Estimates, from a fitted model

Columns: ML-estimated band-gap energy [electron-volts]; ML-estimated volume modulus [GPa]; ML-estimated thermal conductivity κ [W/(m K)]
SrAl₂Se₂S₂ = 4.35, 40, 1.6
KSbAs₂S₆ = 2.08, 18, 0.9
RbCdSbSe₃ (#63) = 1.75, 19, 0.54
V₀.₈As₀.₂Zn₂BiO₆ = 2.57, 79, 1.5
GePdS4 = 1.66, 26, 15
MnEr₂Te₄ (#227) = 1.27, 46, 1.5
Cs2KMn3InCl12 = 4.22, 18, 0.67
CaN8S4 = 3.74, 23, 2.8
Li2Ga2SiO6 = 5.91, 90, 5.4
Bi₁.₅Sb₀.₅S₂.₆Se₀.₄ = 1.06, 36, 0.65
Cs₂WH₆SO₁₀ = 4.63, 21, 0.79
La0.8Sc1.2O3 = 5.86, 170, 4.4
Fe₀.₁₇Zr₀.₅Sn₀.₅Se₂ = 0.70, 38, 1.2
La₀.₇₅Nd₀.₂₅NiTeO = 0.94, 75, 2.2
CuVN₂ = 0.82, 170, 12
YSBr = 3.85, 25, 2.8
Hf₀.₉₆Co₀.₀₄S₂ = 1.99, 39, 6.7
Mn(BiO₃)₂ = 1.26, 100, 2.6
Tl₂Hg₂GeCl₈ = 3.33, 19, 0.30
Fdd2 Au2O2.9S0.1 = 1.67, 90, 5.5
Pb₀.₉₅Ba₀.₀₅O = 2.37, 27, 1.7
NbHg₂N₃ (#186) = 1.69, 110, 3.5
Zr₀.₄₉Ti₀.₅₁O₂ = 3.61, 170, 3.7
Cs₀.₀₆I₆PtRb₁.₉₄ = 1.30, 14, 0.58